compound; method; remark; result
Si0.49Sc0.29Sr0.13Ti0.09Ox glass; ML-HSE; a learned potential made the glass; predicted E_gap (incl. tail states) 4.88 eV
Ge0.5Sr0.43Ti0.07Ox glass; ML-HSE; a learned potential made the glass; predicted E_gap (incl. tail states) 4.71 eV
amorphous La48Si34Ti9Al9 oxynitride with 16% N; ML-r²SCAN; a learned potential made the glass; predicted E_gap (incl. tail states) 3.04 eV
amorphous Si75Al19Ti6 oxynitride with 38% N; ML-r²SCAN; a learned potential made the glass; predicted E_gap (incl. tail states) 2.19 eV
Se0.53Sb0.25As0.22 glass; ML-r2SCAN+D3; a learned potential made the glass; predicted band gap E_g excluding band-tail states 1.48 eV
germanium aluminum oxynitride glass (Ge0.74Al0.26O1.203N0.445); ML-r²SCAN; a learned potential made the glass; predicted E_gap (incl. tail states) 2.83 eV
amorphous Ge25Sb22Te53; ML-r2SCAN+D3; a learned potential made the glass; predicted band gap E_g excluding band-tail states 0.95 eV
amorphous Ga24Ge76; ML-r2SCAN+D3; a learned potential made the glass; predicted band gap E_g excluding band-tail states 1.45 eV
silicon magnesium oxynitride glass (Si0.63Mg0.37O0.919N0.474); ML-HSE; a learned potential made the glass; predicted E_gap (incl. tail states) 4.27 eV
silicon tantalum oxynitride glass (Si0.86Ta0.14O1.284N0.524); ML-r²SCAN; a learned potential made the glass; predicted E_gap (incl. tail states) 2.47 eV
AlScOx glass (Al:Sc = 63:37); ML-HSE; a learned potential made the glass; predicted E_gap (incl. tail states) 5.29 eV
Se0.87As0.13 glass; ML-r2SCAN+D3; a learned potential made the glass; predicted band gap E_g excluding band-tail states 1.61 eV